Estimated by a model fitted to DFT

orthorhombic Bi2SiO5(100) with an orthorhombic La3TaO7(100) overlayer by ML-predicted r2SCAN+rVV10 → work of separation per unit area 1.43 J/m2
trigonal CaZn2As2(0001) with an α-BaCu2S2(101) overlayer by ML-predicted r2SCAN+rVV10 → work of separation per unit area 0.84 J/m2
Fm-3m ScS(100) on Cmcm BaPd(111) by ML-predicted r2SCAN+rVV10 → work of separation per unit area 0.75 J/m2
CaFe2O4-type SrIn2O4(001) with a cubic LaSb(100) overlayer by ML-predicted r2SCAN+rVV10 (remark: this method failed a lab check: work of separation) → work of separation per unit area 1.12 J/m2
cubic CeO2(111) with a cubic Si(111) overlayer by ML-predicted r2SCAN+rVV10 → work of separation per unit area 3.03 J/m2
Pd(111)/B-terminated ScB2(11−21) (aluminium diboride type) stack by ML-predicted r2SCAN+rVV10 (remark: this method has passed no lab check, and failed one on pairs that react) → interface separation energy 4.6 J/m2
I4/mmm TiAl3(101) on P-31m InSiTe3(0001) by ML-predicted r2SCAN+rVV10 (remark: this method failed a lab check: work of separation) → work of separation per unit area 1.35 J/m2
tetragonal CdAs2(100) with a tetragonal SnO2(100) overlayer by ML-predicted r2SCAN+rVV10 → work of separation per unit area 0.81 J/m2